formula & space group & method & dip reflectance [%] \\
\hline
Co6NiPt2Rh3 & P63/mmc & ML-r²SCAN & 63.1 \\
AlGa$_{2}$Ge$_{3}$ & #44 & ML-r²SCAN & 35.8 \\
Al$_{3}$GeSb$_{4}$Rh$_{8}$ & #82 & ML-r²SCAN & 45.9 \\
TaZn7 & Fm-3m & ML-r²SCAN & 50.0 \\